According to ML-r2SCAN+rVV10, Ge21Se65Te14 glass (remark: a learned potential made the glass) has a volumetric mass density of 4.41 g/cc.
According to ML-r²SCAN, Mg4PtCu3 (P6_3cm, hexagonal) has an estimated energy band gap of 0.00 eV.